Task: estimate the ML-r²SCAN+rVV10 result for SrCaHg2Bi4 (I4mm).
Answer: tensile modulus 41.7 GPa